Be2N3P (Cmc2_1, #36) / ML-DFT (r2SCAN) / widest phonon gap: 18 cm-1
Ge2O7Ra3 (I4/mmm, #139) / ML-DFT (r2SCAN) / hole polaron mass: 6 m_e
Ni3Fe6TeO15 (R32) / ML-r2SCAN+U / lead of parallel spins over the best other order: -183 meV per magnetic atom
C2H6ONI (P2_1/m, #11) / ML-r2SCAN + SOC / valence spin splitting coefficient α: 0.000 eV Å
MnCo5Ga4 (R-3m) / ML-DFT (r2SCAN) / permittivity at 633 nm (ε1): 4
Ag4Fe3Ga (I4/mmm, #139) / ML-DFT (r2SCAN) / largest atomic moment: 3.0 μB
TlBi (P63/mmc) / ML-DFT (r2SCAN) / interband ε2 (1.25 eV): 30
B3CaIScTe3 (Cm, #8) / ML-r2SCAN+rVV10 / interband ε2 (2 eV): 2.8
Mg4Pt2Zn (I4_1md, #109) / ML-r2SCAN+rVV10 / states at Fermi level: 0.32 per eV per atom
Ca2Pd2InGa (P-6m2) / ML-DFT (r2SCAN) / highest plasma frequency: 5.9 eV
Na2Pb3ZrS6 (C2/m) / ML-DFT (r2SCAN) / hole density of states mass: 0.5 m_e
CuFe16Hf3Ti4 (P-43m, #215) / ML-DFT (r2SCAN) / lowest plasmon: 12 eV
Ag12Al3KSeTe10(111) (P-1, #2) / ML-DFT (r2SCAN) / tensile surface stress averaged over directions: 0.1 N/m
Hf2ScTi4Co4Rh5 (Fm-3m) / ML-DFT (r2SCAN) / elastic constant (C11): 265 GPa
Fr2NbS5V (Cm, #8) / ML-DFT (r2SCAN) / largest atomic moment: 1.4 μB
C8Mo5N2Zr5 (P6_3/mmc, #194) / ML-DFT (r2SCAN) / Young's modulus: 473 GPa